ML-r²SCAN gives Sn4GaLa3Sc2 [P-4m2] a N(EF) including spin-orbit coupling of 0.57 per eV per atom.